{"compound": "Y(0001)–NaTaO3(001) interface", "method": "ML-r2SCAN+rVV10", "remark": "this method failed a lab check", "reversible work per unit area to separate the interface into two free surfaces [J m⁻²]": 2.35}